compound  space group  system  theory  remark  result
triclinic PdSi$_3$P$_2$  P1  -  ML-r2SCAN meta-GGA  -  E$_{form}$ -0.29 eV atom⁻¹
Mn7Al2CrPdO13  R3  -  ML-r2SCAN+U  -  bulk elastic modulus 163 GPa
amorphous Al48Ni27Y25 oxide  -  -  ML-r2SCAN with HSE06's shift  a learned potential made the glass; this method failed a lab check  estimated Tauc gap 4.66 eV
tetragonal barium magnesium disilicate  P$\bar{4}$2$_1$m  aluminum dopant on a magnesium site  ML-r2SCAN with HSE06 band edges  further charges may be stable  ε(1+/0) − E$_v$ 5.95 eV
(100) LiHgPO₄ surface  Pnma  -  ML-r2SCAN meta-GGA  -  ionization energy 6.53 eV
orthorhombic KYMnSe$_3$  Cmcm  (010) surface plane  ML-r2SCAN meta-GGA  -  ionization energy 3.44 eV
CaLiSi2  P21/m  -  ML-r2SCAN meta-GGA  -  estimated bandgap energy 0.00 eV
Tc$_3$Nb/a-Al$_2$O$_3$ stack  -  -  ML-r2SCAN meta-GGA  a learned potential made the glass  work of adhesion W$_{ad}$ for rigid separation 2.36 J m⁻²